Within ML-DFT (r2SCAN), Zr5ScGaN4 (P6/mmm, hexagonal) is found to have a ρ(300 K) of 54 μΩ-cm.
Within ML-DFT (r2SCAN), KGaAs4 (Pnnm, orthorhombic) is found to have a G-modulus of 20 GPa.
Ba2ZnGe2OS6 (P-1, triclinic) was studied in ML-r²SCAN+rVV10, where its bulk modulus equals 39 GPa.
Within ML-HSE06 + spin-orbit coupling, In0.75Al0.25As/GaAs0.625Sb0.375 on GaSb(001) (remark: this method failed a lab check) is found to have a valence band offset ΔE_v (positive if lower in GaAs0.625Sb0.375) of -0.5 eV.
P6/mmm ScB2(0001) on R-3c In5Cl9(10-11) was studied in ML-r²SCAN+rVV10 with HSE06 band edges (remark: this method failed a lab check), where its Φ_Bn equals 0.6 eV.
Within ML-r²SCAN, quasi-harmonic to first order, RaY2O4 (Fd-3m, cubic) is found to have a mean linear thermal expansion coefficient at 300 K from r2SCAN of 7 ppm/°C.
R-3m NaInS2(10-11) on R-3c AlF3(01-12) was studied in ML-r²SCAN+rVV10 (remark: this method failed a lab check), where its work of separation (WoS) equals 0.5 J/m².
Within ML-hybrid DFT (HSE06), Rb2TlGaO4 (I-4, tetragonal) is found to have a predicted electronic band gap of 2.8 eV.
Within ML-r²SCAN with HSE06's shift, hafnium aluminum silicon oxide glass (Al/(Hf+Al+Si) = 0.28, Si/(Hf+Al+Si) = 0.08) (remark: a learned potential made the glass; this method failed a lab check) is found to have a predicted E_g (Tauc) of 5.7 eV.
Within ML-hybrid DFT (HSE06), the (10-2) facet of CaAg2MnV2O8 (C2/c, monoclinic) (from the bulk band edges) is found to have a VBM depth below vacuum of 6.5 eV.
Within ML-DFT (r2SCAN), crystalline IrN on amorphous HfSiO4 with 4.5 O/nm² between them (remark: a learned potential made the glass) is found to have a work of separation with slabs frozen at the interface geometry of 1.7 J/m².
amorphous Si43Mg41La9Ta7 oxide was studied in ML-DFT (r2SCAN) (remark: a learned potential made the glass), where its predicted electronic band gap taking tail states into account equals 4.3 eV.
Within ML-r²SCANh, Pr2Nd2YSc3S12 (P1, triclinic) is found to have a high-frequency dielectric constant ε_∞ of 6.6.
In2Bi3S7 (P21/m, monoclinic) was studied in ML-DFT (r2SCAN), where its r2SCAN-calculated ε_inf equals 11.
Within ML-r²SCAN+rVV10 with HSE06 band edges, P-3m1 SrMg2Sb2(10-11) on P-1 Mg2V2O7(001) is found to have a valence band offset ΔE_v (positive if lower in Mg2V2O7) of 4.0 eV.
Within ML-DFT (r2SCAN), V5CrAl2 (I4/mmm, tetragonal) is found to have a Drude plasma frequency of 2.7 eV.
Within ML-r²SCAN+rVV10, cubic RuAl(110) grown on orthorhombic ScAlO3(001), lattice match 2 (remark: this method failed a lab check) is found to have a work of separation (WoS) of 1.8 J/m².
an orthorhombic Co2Si(100)/monoclinic ScTaO4(110) Schottky contact was studied in ML-r²SCAN+rVV10 with HSE06 band edges (remark: this method failed a lab check), where its Φ_Bn equals 1.9 eV.
V3Sb on a F-terminated diamond(110) substrate was studied in ML-r²SCAN with HSE06 band edges (remark: this method failed a lab check), where its Φ_Bn equals 0.8 eV.
Pm-3m RuAl(110) on R3m InGaZnO4(11-20) was studied in ML-r²SCAN+rVV10 with HSE06 band edges (remark: this method failed a lab check), where its Φ_Bn equals 0.0 eV.
MoO2(NaSiO4)·Na2O (P21/m, monoclinic) was studied in ML-GW (G0W0 from r²SCAN), where its predicted electronic band gap equals 5.5 eV.
Cs2GeTe3 (Cmc21) was studied in ML-r²SCAN+rVV10 (remark: without LO-TO splitting), where its highest phonon wavenumber at q = 0 (without LO–TO splitting) equals 242 cm-1.
BiAl0.5Sc0.5O3/KTaO3 on BaTiO3(001) was studied in an ML model of a dielectric-dependent hybrid + spin-orbit coupling (remark: this method failed a lab check), where its valence band offset ΔE_v (positive if lower in KTaO3) equals 0.7 eV.
an amorphous Ti0.5Y0.5O1.07N0.12/4H-SiC stack was studied in ML-r²SCAN with hybrid band edges (remark: a learned potential made the glass; this method failed a lab check), where its CBO (Ti0.5Y0.5O1.07N0.12 relative to 4H-SiC) equals -0.3 eV.